Compound & Symmetry & Functional & n \\
\hline
KHF2 & R-3m & ML-HSE06 hybrid DFT & 1.360 \\
Cd2ZnSe3 & Cmc21 & ML-r2SCANh, of the electrons alone, at long wavelengths & 2.45 \\
BaSm2PdO5 & P4/mbm & ML-HSE06 hybrid DFT & 2.17 \\
RaF2 & Pnma & ML-r2SCAN meta-GGA & 1.576 \\
Gd3Ho8AlS6O14 & P-1 & ML-HSE06, on the structure from r2SCAN, of the electrons alone, at long wavelengths & 2.12 \\
Y2GeOsO8 & C2 & ML-r2SCAN and HSE06 & 2.15 \\
Ba2ZrSnO6 & P21/c & ML-r2SCAN meta-GGA & 2.07 \\
Sr2Dy2O7 & Cm & ML-r2SCAN meta-GGA & 1.89 \\